Properties predicted by machine learning for known or invented materials.

| Formula | Space group | Theory | Estimated band gap E<sub>g</sub> [eV] |
|---|---|---|---|
| Al<sub>7</sub>Rb<sub>17</sub>Cs<sub>7</sub>SiS<sub>24</sub> | #5 | ML-GW (G0W0@HSE06) | 2.73 |